Properties predicted by machine learning for known or invented materials

ML-r2SCAN+rVV10 gives the (21-31) surface of Cs15Tl2Co3Se17 (R32) an ionisation energy of 3.4 eV.
ML-r2SCAN+rVV10 predicts that AgAlTaRb3Te4Se2(0 1 0) (Cm, no. 8) has an ionisation energy of 4.6 eV.
ML-r2SCAN meta-GGA predicts that the (1 0 0) facet of gallium vanadium oxide GaVO4 (P-42_1m, no. 113) has an ionisation energy of 7.9 eV.
ML-r2SCAN meta-GGA predicts that the (0 1 -1) facet of lutetium scandium titanium oxide LuScTi2O7 (P1, no. 1) has an ionisation energy of 6.8 eV.
ML-r2SCAN meta-GGA gives the (0 0 1) facet of barium tin oxide Ba3Sn2O7 (Cmc2_1, no. 36) an ionisation energy of 4.1 eV.
ML-r2SCAN+rVV10 gives the (100) surface of SrGaAlSe4 (P4/nbm) an ionisation energy of 6.4 eV.
ML-r2SCAN+rVV10 predicts that InCl2F(0 0 1) (Immm, no. 71) has an ionisation energy of 8.5 eV.
ML-r2SCAN meta-GGA gives Al3ErSrSiO3Br4(11-20) (P6_3mc, no. 186) (remark: 4f levels left out) an ionisation energy of 4.8 eV.
ML-r2SCAN+rVV10 gives the (0 0 1) facet of zirconium tin strontium sulfide ZrSnSrS4 (Pnma, no. 62) an ionisation energy of 5.3 eV.
ML-r2SCAN+rVV10 gives the (100) surface of CaGa2S4 (Fd-3m) an ionisation energy of 5.9 eV.
ML-r2SCAN+D4 predicts that RbPaP2O8(10-11) (P-3, no. 147) has an ionisation energy of 7.1 eV.
ML-r2SCAN+rVV10 gives the (1 0 1) facet of barium scandium telluride BaSc2Te4 (P2/m, no. 10) an ionisation energy of 5.0 eV.
ML-r2SCAN+rVV10 gives C8H11N4NaO8(0 1 0) (P-1, no. 2) an ionisation energy of 6.0 eV.
ML-r2SCAN meta-GGA gives Zn2Ge3O8(0 1 0) (Pmn2_1, no. 31) an ionisation energy of 7.2 eV.
ML-r2SCAN+rVV10 predicts that the (0 1 0) facet of RbK2InBi2 intermetallic (Ibam, no. 72) has an ionisation energy of 2.5 eV.
ML-r2SCAN meta-GGA predicts that the (211) surface of ScInTe3 (Pnma) has an ionisation energy of 5.4 eV.
ML-r2SCAN+rVV10 gives MnOLiF(11-20) (R3m, no. 160) an ionisation energy of 3.7 eV.
ML-r2SCAN+rVV10 predicts that the (1 1 4) facet of barium silver sulfide BaAg2S2 (I4/mmm, no. 139) has an ionisation energy of 4.4 eV.
ML-r2SCAN meta-GGA gives the (2 0 -1) facet of calcium zinc oxide Ca5ZnO6 (C2/m, no. 12) an ionisation energy of 4.5 eV.
ML-r2SCAN+rVV10 gives ScLiSi2O6 pyroxene(1 0 0) (C2/c, no. 15) an ionisation energy of 7.2 eV.
ML-r2SCAN+rVV10 gives the (100) surface of PbS2 (Pa-3) an ionisation energy of 4.5 eV.
ML-r2SCAN meta-GGA predicts that CuLi6B4O10(1 1 0) (P1, no. 1) has an ionisation energy of 5.2 eV.
ML-r2SCAN meta-GGA predicts that AlGaScFeN4(10-13) (P-3m1, no. 164) has an ionisation energy of 4.2 eV.
ML-r2SCAN meta-GGA gives the (10-11) surface of Ag4Zr5O12 (P-3m1) an ionisation energy of 5.8 eV.
ML-r2SCAN+rVV10 gives the (0001) facet of calcium aluminum sulfide CaAl2S4 (R-3m, no. 166) an ionisation energy of 5.7 eV.
ML-r2SCAN+rVV10 predicts that the (1 1 1) facet of thallium chromium chloride TlCrCl6 (C2/c, no. 15) has an ionisation energy of 7.6 eV.
ML-r2SCAN meta-GGA gives the (1 1 1) facet of lead indium sulfide PbIn4S4 (Pa-3, no. 205) an ionisation energy of 5.7 eV.
ML-r2SCAN+rVV10 predicts that MnCaSiS4(1 2 0) (I-4, no. 82) has an ionisation energy of 5.7 eV.
ML-r2SCAN meta-GGA gives the (110) surface of CdGa2MoP4 (Pmn21) an ionisation energy of 5.0 eV.
ML-r2SCAN meta-GGA predicts that the (1 0 0) facet of potassium scandium oxide KScO2 (Pna2_1, no. 33) has an ionisation energy of 3.9 eV.
ML-r2SCAN+rVV10 predicts that ordered RbIn0.5Ga0.5F3(1 1 1) (Fm-3m, no. 225) has an ionisation energy of 5.0 eV.
ML-r2SCAN+rVV10 predicts that PAsS3(0 0 1) (P2_1/c, no. 14) has an ionisation energy of 6.2 eV.